| compound | symmetry | functional | remark | result |
|---|---|---|---|---|
| orthorhombic Ru5Si3(110)/cubic cesium hexafluorogermanate (111) junction | - | ML-r²SCAN+rVV10 | this method failed a lab check | interfacial work of separation 0.34 J m⁻² |
| Cs2PbC14S6 | Pm | ML-r²SCAN+rVV10 | - | enthalpy of formation -0.29 eV atom⁻¹ |
| rhombohedral Bi2Te2S(0001)/cubic calcium sulfide (100) junction | - | ML-r²SCAN+rVV10 | this method failed a lab check | interfacial work of separation 0.32 J m⁻² |
| Ni3Ta in contact with amorphous hafnium silicate | - | ML-r2SCAN | a learned potential made the glass | W_sep (unrelaxed) 1.25 J m⁻² |